# Estimates from a network trained on simulations for known or invented materials

formula & space group & method & remark & result \\
\hline
Pb4Cs3F12 & Im-3, No. 204 & ML-r2SCAN+rVV10 & - & plasma energy 1.80 eV \\
Zn0.375Cd0.625Se/In0.4375Ga0.5625Sb heterojunction, (001) orientation, at the in-plane lattice constant of InP & - & ML-HSE06 with spin–orbit coupling & this method failed a lab check & electron barrier from the first layer into the second layer 0.46 eV \\
(10-1)-oriented Ni2TaS3 surface & P2_1/m, No. 11 & ML-RPBE & - & RPBE ΔE_ads(*H) 0.32 eV \\
a-Ge0.44Ti0.38Ta0.18O2.09 & - & ML-r2SCAN+rVV10 & a learned potential made the glass & formation energy -2.54 eV per atom \\
BaNaBS3 & C2/c, No. 15 & ML-r2SCAN, without spin-orbit coupling, over all directions & - & effective mass of electrons 1.14 m0 \\
YLu6P3S6 & P-31m, No. 162 & ML-r2SCAN meta-GGA & - & ΔHf -2.12 eV per atom \\
InPtMgNa & F-43m, No. 216 & ML-r2SCAN meta-GGA & - & ΔHf -0.47 eV per atom \\
a-AlOxNy (N/(N+O) = 0.77) & - & ML-r2SCAN+rVV10 & a learned potential made the glass & volumetric mass density 3.08 g/cm3 \\
GaNaTeSe & Cc, No. 9 & ML-r2SCAN meta-GGA & - & isotope-pure κph at T = 300 K, averaged over directions (BTE, r2SCAN) 0.98 W/(m·K) \\
a-Y0.51Ta0.49OxNy (N/(N+O) = 0.17) & - & ML-r2SCAN with HSE06's shift & a learned potential made the glass; this method failed a lab check & predicted optical band gap Eg from the Tauc plot 3.99 eV \\
RaC2O4·H2O & C2/m, No. 12 & ML-r2SCAN meta-GGA & - & effective mass of electrons 3.5 m0 \\
Te6ON & R32, No. 155 & ML-r2SCAN meta-GGA & - & modulus of rigidity 9.4 GPa \\
amorphous Ni71La29 oxide & - & ML-r2SCAN+rVV10 & a learned potential made the glass & volumetric mass density 6.10 g/cm3 \\
P42/nmc HfO2(100) on Cmcm MgTi2O5(001) & - & ML-r2SCAN+rVV10 with HSE06 band edges & - & hole barrier from the film into the substrate 0.25 eV \\
(100)-oriented NbSe4 surface & P4/mcc, No. 124 & ML-RPBE & - & CO adsorption energy (RPBE) -0.16 eV \\
Pu2PdRbS4 & Cmcm, No. 63 & ML-r2SCAN meta-GGA & - & plasma energy 0.96 eV \\
EuPbTe2 & P4/mmm, No. 123 & ML-r2SCAN+rVV10 & - & effective mass of electrons 0.253 m0 \\
(111)-oriented Ru2TaZr surface & P4/mmm, No. 123 & ML-r2SCAN meta-GGA & - & work function φ 3.95 eV \\
Cd0.375Mg0.625Te/MgTe heterojunction, (110) orientation, at the in-plane lattice constant of InSb & - & ML-HSE06 with spin–orbit coupling & this method failed a lab check & hole barrier from the first layer into the second layer 0.26 eV \\
NiMg2CuS4 & P-1, No. 2 & ML-r2SCAN+U & - & predicted VBM–CBM gap 0.06 eV \\
PtGe2O6 & P42/mnm & ML-r2SCAN meta-GGA & - & bulk elastic modulus 258 GPa \\
In0.5Al0.5As0.9375P0.0625/Al0.875Ga0.125As0.375Sb0.625 on InP(110) & - & ML-HSE06 with spin–orbit coupling & this method failed a lab check & electron barrier from the first layer into the second layer 0.33 eV \\
K0.5Na0.5Nb0.5Sb0.5O3/PbHf0.5Ti0.5O3 heterojunction, (001) orientation, at the in-plane lattice constant of AgNbO3 & - & an ML model of a dielectric-dependent hybrid with spin–orbit coupling & this method failed a lab check & electron barrier from the first layer into the second layer -0.21 eV \\
orthorhombic Ca2Ge (011) covered by cubic AlAs (110) & - & ML-r2SCAN+rVV10 with HSE06 band edges & - & hole barrier from the film into the substrate -1.29 eV \\